Surrogate-model predictions

SrO₂(001) [I4/mmm] on top of CaSnO₃(010) [Pnma] by ML-r²SCAN+rVV10 -> work of separation W_sep 0.83 J m⁻²